Learned estimates of DFT results for possibly hypothetical materials (not calculations).

When titanium on the aluminum site in Al3As4In (space group P-43m) is calculated with ML-hybrid DFT (HSE06) (remark: further charges may be stable), the transition level ε(1+/0) measured from the VBM is 0.54 eV.
When a (210) slab of MoNb2Sn (space group P42/mmc) is calculated with ML-r²SCAN+rVV10, the work function Φ is 4.23 eV.
When a (110) slab of scandium arsenide (space group Fm-3m) is calculated with ML-DFT (r2SCAN), the surface energy is 1.20 J m⁻².
When Se vacancy in CsAsSe2 (space group Pbca) (in the growth that favours it most) is calculated with ML-r²SCAN+rVV10 with HSE06 band edges (remark: further charges may be stable), the ΔH_f (E_F = E_VBM + E_g/2) is 1.08 eV.
We ran ML-r²SCAN+rVV10 on Y0.59Si0.41O1.58N0.08 glass (remark: a learned potential made the glass) and found that its formation energy relative to the pure elements is -3.43 eV atom⁻¹.
We ran ML-hybrid DFT (HSE06) on C5H5CoN7O2 (space group P21/c) and found that its estimated E_g is 3.42 eV.
When Ca5O6Sr (space group C2/m) is calculated with ML-DFT (r2SCAN), the electronic contribution to the dielectric constant is 3.50.
We ran ML-r²SCAN with HSE06 band edges on a native aluminum interstitial in aluminum arsenide (space group F-43m) (growth conditions giving the lowest defect formation energy) (remark: further charges may be stable) and found that its ΔH_f (E_F = E_VBM + E_g/2) is 2.93 eV.
We ran ML-r²SCAN+rVV10 on the cubic NiSi2(110)/cubic CaO(100) interface (remark: this method failed a lab check) and found that its work per unit area to separate the interface into two free surfaces is 0.69 J m⁻².
We ran ML-DFT (r2SCAN) on AuSnIrSe3 (space group Cmcm) and found that its estimated E_g is 0.00 eV.
We ran ML-r²SCAN+rVV10 with HSE06 band edges on single-layer PtTe2 supported on Cr(110) (remark: this method failed a lab check) and found that its E_c − E_F at the interface is 1.03 eV.
We ran ML-DFT (r2SCAN) on a (100) slab of hafnium titanate (space group I41/amd) and found that its ionization potential is 7.72 eV.
When a native selenium interstitial in InLa3Se6 (space group R3) (growth conditions giving the lowest defect formation energy) is calculated with ML-r²SCAN with HSE06 band edges (remark: further charges may be stable), the ΔH_f (E_F = E_VBM + E_g/2) is 0.85 eV.
When the tetragonal Cu2CdGeSe4(001)/trigonal CaCd2As2(0001) interface, coincidence cell 2 is calculated with ML-r²SCAN+rVV10 (remark: this method failed a lab check), the work per unit area to separate the interface into two free surfaces is 0.80 J m⁻².
We ran ML-hybrid DFT (HSE06) on Al2O3-La2O3-SiO2-TiO2 glass (molar ratio 46.2:42.5:7.5:3.8) (remark: a learned potential made the glass) and found that its estimated band gap including tail states is 5.17 eV.
When LaRbTe3Zn (space group Cmcm) is calculated with ML-r²SCAN+rVV10, the lattice contribution to the thermal conductivity at 300 K (directional average, single isotope per element, r2SCAN + BTE) is 0.81 W/mK.
We ran ML-r²SCAN with HSE06 band edges on the Au3Cu/AlP(001) interface (remark: this method failed a lab check) and found that its E_c − E_F at the interface is 0.93 eV.
When the (01-12) surface of Ta5W4 (space group P-3m1) is calculated with an ML model of the study of adsorption in HSE06 (starting from r²SCAN's structures), the DFT-HSE06 adsorption energy of atomic nitrogen is -2.66 eV.
We ran ML-DFT (r2SCAN) on the interchange of one In atom and one Ag atom in AgGaIn (space group Pnma) (charge: 0) and found that its formation energy of a close antisite pair is 0.40 eV.
We ran ML-DFT (r2SCAN) on GaHgMg4 (space group I422) and found that its formation energy is -0.13 eV atom⁻¹.
When Nb3Rh on AlN(0001) is calculated with ML-DFT (r2SCAN), the areal energy density of the interface is 2.31 J m⁻².
When a (130) slab of Ba2O7Ta2 (space group Cmcm) is calculated with ML-DFT (r2SCAN), the ionization potential is 5.24 eV.
We ran an ML model of the study of a defect (r²SCAN+rVV10, against HSE06's band edges) on O on P's site in Al4AsP3 (space group P63mc) (remark: further charges may be stable) and found that its defect formation energy (DFE) with E_F at the center of the band gap, under defect-favoring growth conditions is 2.24 eV.
When SrPtGa2 (space group Cmcm) is calculated with ML-DFT (r2SCAN), the direction-averaged coefficient of linear thermal expansion (CLTE) at 300 K is 15.1 ×10⁻⁶ K⁻¹.
We ran ML-r²SCAN with HSE06 band edges on fluorine on the tellurium site in marcasite-type osmium ditelluride (growth conditions giving the lowest defect formation energy) (remark: further charges may be stable) and found that its ΔH_f (E_F = E_VBM + E_g/2) is 3.11 eV.
When BiCa2LaO6 (space group P21/c) is calculated with ML-DFT (r2SCAN), the incompressibility is 117 GPa.
We ran ML-r²SCAN+rVV10 on Cr(110)/B-terminated VB2(0001) (remark: this method failed a lab check) and found that its reversible work per unit area to separate the interface into two free surfaces is 5.18 J m⁻².
When IK2Na3O6 (space group C2/m) is calculated with ML-DFT (r2SCAN), the effective mass of electrons is 0.53 m₀.
We ran ML-r²SCAN+rVV10 on C11H8N2 (space group Cc) and found that its effective mass of electrons is 5.0 m₀.
When O4Sr3Zn (space group R-3c) is calculated with ML-DFT (r2SCAN), the incompressibility is 92 GPa.
When the Ag3In/GaP(110) interface is calculated with ML-r²SCAN with HSE06 band edges (remark: this method failed a lab check), the E_c − E_F at the interface is 1.46 eV.
When hydrogen in an interstitial position in stannite BeCu2S4Sn (growth conditions giving the lowest defect formation energy) is calculated with ML-r²SCAN with HSE06 band edges (remark: further charges may be stable), the ΔH_f (E_F = E_VBM + E_g/2) is 1.62 eV.